{"formula": "InC6O4N8H4", "sg": "C2/c, No. 15", "xc": "ML-r2SCAN+rVV10", "remark": "without LO-TO splitting", "highest optical phonon frequency at Γ [cm^-1]": 3340}
{"formula": "Ba3PO2N2H", "sg": "P2_1/c, No. 14", "xc": "ML-r2SCAN+rVV10", "mean linear CTE at 300 K [ppm/K]": 14}